Surrogate-model predictions

{"formula": "TaNi₂(001)/CuSe₂(001) stack", "xc": "ML-r²SCAN+rVV10", "work of separation [J/m^2]": 3.13}
{"formula": "MgB₄(001)/BaHCl(001) stack", "xc": "ML-r²SCAN+rVV10", "work of separation [J/m^2]": 0.62}
{"formula": "Sb(0001)/Re(0001) stack", "xc": "ML-r²SCAN+rVV10", "work of separation [J/m^2]": 1.82}
{"formula": "Fm-3m YB12(111) on Fm-3m K2S(111)", "xc": "ML-r²SCAN+rVV10", "remark": "this method failed a lab check: work of separation", "work of separation [J/m^2]": 0.47}